a-SiAsSeS (atomic ratio Si:As:Se:S = 21:11:13:55)
functional: ML-r²SCAN+D3
remark: a learned potential made the glass
ΔE$_{f}$: -0.39 eV/atom